Estimated by a model fitted to DFT

We ran surrogate HSE06 on an indium–zinc defect pair (In_La–Zn_La) in hexagonal La2O3 (P-3m1, #164) (remark: shallow levels aren't counted) and found that its charge-state transition level (+/2+) referenced to the VBM is 0.39 eV.
We ran surrogate HSE06 on a vacancy–copper defect pair (V_O–Cu_i) in α-Al2O3 (R-3c, #167) and found that its binding energy Eb ((V_O-Cu_i)^{0} formed from V_O^{0} + Cu_i^{0}, isolated defects minus complex) is 2.91 eV.
We ran surrogate r2SCAN on migration of the bismuth interstitial in monoclinic ZrO2 (3+ charge state) and found that its migration barrier is 2.22 eV.
When vacancy-mediated carbon diffusion on the nitrogen sublattice in orthorhombic Si2N2O (neutral charge state) is calculated with surrogate r2SCAN, the migration barrier is 4.46 eV.
When In on Ge's site next to N on O's site in alpha-quartz GeO2 (P3121) is calculated with ML-estimated HSE06 (remark: shallow levels aren't counted), the charge-state transition level (0/+) referenced to the VBM is 2.24 eV.
When an arsenic–magnesium defect pair (As_O–Mg_Sn) in rutile SnO2 (P42/mnm, #136) is calculated with ML-HSE06 (remark: shallow levels aren't counted), the charge-state transition level (-/+) referenced to the VBM is 2.5 eV.
We ran surrogate HSE06 on interstitial H next to interstitial O in zinc-blende GaAs (F-43m) (remark: shallow levels aren't counted) and found that its charge-state transition level (-/+) under the CBM is 0.35 eV.
When vacancy-mediated strontium diffusion on the beryllium sublattice in wurtzite BeO (2- charge state) is calculated with ML-predicted r2SCAN, the migration barrier is 2.4 eV.
We ran ML-estimated HSE06 on a carbon–manganese defect pair (C_Si–Mn_i) in 4H-SiC (remark: shallow levels aren't counted) and found that its charge-state transition level (0/+) under the CBM is 0.77 eV.
When Ti migration by the interstitial mechanism in Ge (Fd-3m) (diamond-cubic, charge 0) is calculated with ML-r2SCAN, the migration barrier is 1.2 eV.
When a boron–tantalum defect pair (B_Hf–Ta_Hf) in monoclinic HfO2 (P21/c, #14) is calculated with ML-estimated HSE06 (remark: shallow levels aren't counted), the charge-state transition level (0/+) referenced to the VBM is 0.76 eV.
When a boron–copper defect pair (B_Sn–Cu_i) in tetragonal SnO is calculated with surrogate HSE06, the binding energy Eb ((B_Sn-Cu_i)^{0} formed from B_Sn^{-} + Cu_i^{+}, isolated defects minus complex) is 0.89 eV.
We ran ML-estimated HSE06 on Si migration by the interstitial mechanism in In2O3 (Ia-3) (bixbyite, charge 0) and found that its migration barrier is 1.64 eV.
We ran ML-predicted HSE06 on Re on C's site next to a vacancy of C in C (Fd-3m) (remark: shallow levels aren't counted) and found that its charge-state transition level (-/0) referenced to the VBM is 3.2 eV.
When a strontium atom occupying a zinc lattice site adjacent to a vanadium interstitial defect in wurtzite ZnO (P63mc, #186) is calculated with ML-estimated HSE06, the binding energy Eb ((Sr_Zn-vanadium_i)^{+} formed from Sr_Zn^{0} + vanadium_i^{+}, isolated defects minus complex) is 0.16 eV.
When Au on Si's site next to Au on Si's site in diamond cubic Si (Fd-3m) is calculated with ML-predicted HSE06, the binding energy Eb (EF at the CBM, isolated defects minus complex) is 1.27 eV.
When Mn on Al's site next to Si on Al's site in wurtzite AlN (P63mc) is calculated with surrogate HSE06, the binding energy Eb ((Mn_Al-Si_Al)^{+} formed from Mn_Al^{0} + Si_Al^{+}, isolated defects minus complex) is 0.13 eV.
We ran estimated HSE06 on an antimony–iron defect pair (Sb_Cu–Fe_i) in cuprite Cu2O (remark: shallow levels aren't counted) and found that its charge-state transition level (+/2+) referenced to the VBM is 0.73 eV.
When a copper–potassium defect pair (Cu_i–K_i) in zircon-type HfSiO4 is calculated with ML-HSE06, the binding energy Eb (EF at the CBM, isolated defects minus complex) is 0.65 eV.
When a cadmium–tungsten defect pair (Cd_B–W_B) in h-BN is calculated with ML-estimated HSE06 (remark: shallow levels aren't counted), the charge-state transition level (-/0) referenced to the VBM is 4.5 eV.
We ran ML-predicted HSE06 on a hafnium–potassium defect pair (Hf_Sc–K_i) in cubic Sc2O3 (Ia-3, #206) and found that its binding energy Eb (EF at the CBM, isolated defects minus complex) is 0.29 eV.
When vacancy-mediated oxygen diffusion on the molybdenum sublattice in bcc Mo is calculated with ML-predicted r2SCAN, the migration barrier is 1.26 eV.
When Ag on Zn's site next to interstitial H in zinc-blende ZnSe (F-43m) is calculated with ML-estimated HSE06, the binding energy Eb (neutral defects, isolated defects minus complex) is 2.72 eV.
When migration of the gold interstitial in rhombohedral YOF (1- charge state) is calculated with ML-estimated r2SCAN, the migration barrier is 1.54 eV.